Surrogate-model predictions

[ML-r2SCAN meta-GGA] Mg2CrIn2Cu4Mo3 (C2/m), Cu and In on each other's sites, charge: 0: formation energy of a close antisite pair = 0.32 eV
[ML-r2SCAN meta-GGA] TlCrO2 (R-3m), Cr and Tl on each other's sites, charge: 0: formation energy of a close antisite pair = 4.23 eV
[ML-r2SCAN meta-GGA] ZnSn₉Ta₂ (No. 123), Sn–Zn exchange defect, charge: 0: formation energy of a close antisite pair = 0.08 eV
[ML-r2SCAN meta-GGA] LaY2Co (Cmcm), Co and Y on each other's sites, charge: 0: formation energy of a close antisite pair = 2.89 eV